a-LaBOxNy (La:B = 57:43, O:N = 55:45) was studied in ML-r²SCAN (remark: a learned potential made the glass), where its static dielectric constant equals 20.4.